## monoclinic Rb4Sc3V3Ga2 (space group #3)
ML-DFT-r2SCAN results
lowest plasmon frequency: 9.2 eV

## orthorhombic Fe2Ga2Zn (space group #59)
ML-DFT-r2SCAN results
lowest plasmon frequency: 15.6 eV

## tetragonal LaTi7Si3As10 (space group #115)
ML-DFT-r2SCAN results
lowest plasmon frequency: 18.3 eV

## hexagonal Sc2MgAuGa2 (space group #187)
ML-DFT-r2SCAN results
lowest plasmon frequency: 13.5 eV

## monoclinic Mg4TeBi (space group #15)
ML-DFT-r2SCAN results
lowest plasmon frequency: 12.3 eV

## La6Sn2Ge (space group Amm2)
ML-DFT-r2SCAN results
lowest plasmon frequency: 11.7 eV

## Mg2Co2Sn3 (space group C2/m)
ML-DFT-r2SCAN results
lowest plasmon frequency: 14.7 eV

## LuHf3C4 (space group Cmmm)
ML-DFT-r2SCAN results
lowest plasmon frequency: 18.2 eV

## orthorhombic TlPdSe (space group #62)
ML-DFT-r2SCAN results
lowest plasmon frequency: 13.2 eV

## orthorhombic MoPt2Si3 (space group #26)
ML-DFT-r2SCAN results
lowest plasmon frequency: 21.4 eV

## Er2RuAl (space group P4/mmm)
ML-DFT-r2SCAN results
lowest plasmon frequency: 13.9 eV

## cubic Y5Ho3BiPd8 (space group #227)
ML-DFT-r2SCAN results
lowest plasmon frequency: 11.4 eV

## Sc2TiIr3Si4 (space group P-4m2)
ML-DFT-r2SCAN results
lowest plasmon frequency: 20.1 eV

## orthorhombic Ni6Cu5Ga (space group #71)
ML-DFT-r2SCAN results
lowest plasmon frequency: 11.8 eV

## SrPt2Nb (space group R-3m)
ML-r²SCAN+rVV10 results
lowest plasmon frequency: 11.6 eV

## Cs2Rh2PtGe3 (space group Cmcm)
ML-DFT-r2SCAN results
lowest plasmon frequency: 10.2 eV